Within ML-r2SCAN, the (111) face of CoTa in Pm3̄m is found to have a ΔE_O* (r2SCAN) of -2.70 eV.
Within ML-r2SCAN, Ca₃CdMg₂Sb₆Zn₃ in Cm is found to have an enthalpy of formation of -0.65 eV atom⁻¹.
Within ML-r2SCAN with HSE06 band edges, YIn on an InAlAs₂(001) substrate (remark: this method failed a lab check) is found to have a φ_Bn of 0.16 eV.
Within ML-r2SCAN+D3, amorphous Sb₂₇Ga₁₂Si₁₀S₅₁ (remark: a learned potential made the glass) is found to have a formation energy per atom (ΔE_f) of -0.42 eV atom⁻¹.